Predictions of a model fitted to DFT (not calculations):

With ML-r²SCAN+U, we obtain for sodium nickel orthophosphate in Pnma a mean electron effective mass of 15.2 electron masses.

Calculations on the (105) surface plane of Ag₂Gd in I4₁/amd with ML-DFT (r2SCAN) yield a work function of 3.48 eV.

Calculations on Ni(111) on LaPO4(001) (monazite structure) with ML-r²SCAN+rVV10 with HSE06 band edges yield an electron barrier of 3.30 eV.

Calculations on Ag3PTe2S2 in Cmm2 with ML-hybrid DFT (HSE06) yield an electronic permittivity of 7.86.

With ML-r²SCAN+rVV10 with HSE06 band edges, we obtain for the tetragonal WSi₂(101)/wurtzite-kesterite Ag₂ZnSiS₄(010) contact (remark: this method failed a lab check) an electron barrier of 1.18 eV.

With ML-HSE06 + spin-orbit coupling, we obtain for the InP/Ge heterojunction (substrate: In₀.₀₆₂₅Ga₀.₉₃₇₅As(001)) (remark: this method failed a lab check) an electron barrier from the first layer into the second of 0.05 eV.

Calculations on Y5NbTl2Si4 in Fm-3m with ML-DFT (r2SCAN) yield a formation energy of -0.60 eV per atom.

Calculations on tetragonal CdGeAs₂(110)/cubic BP(110), coincidence cell 2 with ML-r²SCAN+rVV10 with HSE06 band edges yield a valence offset (film less substrate) of 0.19 eV.

Calculations on amorphous Ge₁₄As₁₈Se₆₈ (at.%) with ML-r²SCAN+D3 (remark: a learned potential made the glass) yield an estimated gap without tail states of 1.78 eV.

Calculations on the β-(In₀.₁₂₅Ga₀.₈₇₅)₂O₃/β-AlIn₀.₅Ga₀.₅O₃ heterojunction (substrate: β-Al₀.₇₅Ga₁.₂₅O₃(001)) with an ML model of a dielectric-dependent hybrid + spin-orbit coupling (remark: this method failed a lab check) yield an electron barrier from the first layer into the second of 0.26 eV.

With ML-DFT (r2SCAN), we obtain for Sn on amorphous ZrO2 (remark: a learned potential made the glass) a unrelaxed work of separation of 0.48 J/m².

With ML-DFT (r2SCAN), we obtain for Ba16HgHf3O24 in P-1 (remark: without LO-TO splitting) a highest zone-center phonon frequency of 632 cm⁻¹.

With ML-r²SCAN+rVV10 with HSE06 band edges, we obtain for cubic CaF₂(110)/trigonal CaZn₂As₂(0001) a valence offset (film less substrate) of -5.90 eV.

With ML-DFT (r2SCAN), we obtain for the (010) surface plane of Bi₃Ba in C2/m a work function of 3.54 eV.

With ML-r²SCAN+rVV10, we obtain for tetragonal Cu₂WS₄(001) on monoclinic YNbO₄(010) (remark: this method failed a lab check) a work of separation of 0.37 J/m².

With ML-DFT (r2SCAN), we obtain for crystalline Be3Sc on amorphous HfO2 (remark: a learned potential made the glass; this method failed a lab check) an effective work function of 3.45 eV.

Calculations on Sc vacancy (V_{Sc}) diffusion in Al₃ScN₄ in Cm (ion charge: 3, path: the easiest) with ML-r²SCAN on a learned potential's paths yield a migration barrier of 1.36 eV.

Calculations on HfZrTi2Bi4O14 in P6322 with ML-HSE06+D3 yield an estimated band gap of 3.65 eV.

With ML-DFT (r2SCAN), we obtain for the (102) surface plane of TaAu₂ in I4/mcm a work function of 4.75 eV.

With ML-r²SCAN with HSE06's shift, we obtain for amorphous (HfO₂)₀.₇₃₉(SiO₂)₀.₁₇₄(Sc₂O₃)₀.₀₅₄(Al₂O₃)₀.₀₃₃ (remark: a learned potential made the glass; this method failed a lab check) an estimated Tauc gap of 5.65 eV.

With ML-DFT (r2SCAN), we obtain for a Sb₃V/a-ZrO₂ gate stack (remark: a learned potential made the glass) a unrelaxed work of separation of 0.41 J/m².

Calculations on the (110) surface plane of dibarium germanate in Pnma with ML-DFT (r2SCAN) yield an ionization potential of 5.26 eV.

Calculations on Rh₃CsAs₂ in C2/m with ML-DFT (r2SCAN) yield an estimated band gap of 0.00 eV.

Calculations on Bi₂Sr₂O₂Te₃ in C2/m with ML-DFT (r2SCAN) yield a hole mass of 0.303 m_e.

Calculations on Ti₃Zr₄Mg₄SiO₂₀ in P1̄ with ML-r²SCAN and HSE06 yield an electronic permittivity of 4.02.

Calculations on Mn₂LaGe₂ in I4/mmm with ML-DFT (r2SCAN) yield a mean linear thermal expansion at 300 K of 12.9 ppm/K.

With ML-DFT (r2SCAN), we obtain for Ir₂NiMg₈ in Amm2 a shear modulus of 34.5 GPa.

With an ML model of a learned potential, we obtain for amorphous La₀.₄₈Ga₀.₃₃Al₀.₁₉O₀.₈₉₆N₀.₄₀₃ a density of 5.21 g/cm³.

With ML-DFT (r2SCAN), we obtain for amorphous SiO2/HfO2 with an oxide layer of 75% Lu and 25% Bi (remark: a learned potential made the glass; this method failed a lab check; the HfO2 is largely crystalline) a threshold shift of -0.414 V.

With ML-r²SCAN+rVV10, we obtain for Ac₂BaGeSe₂ in Pmma a formation energy of -1.86 eV per atom.

With ML-DFT (r2SCAN), we obtain for Sn₂CaGe₂O₉ in P2₁/m a shear modulus of 48.5 GPa.

Calculations on the AlAsSb (93.75% Sb)/InAlAs (75% In) heterojunction (substrate: In₀.₉₆Ga₀.₀₄P(001)) with ML-HSE06 + spin-orbit coupling (remark: this method failed a lab check) yield a hole barrier from the first layer into the second of 0.50 eV.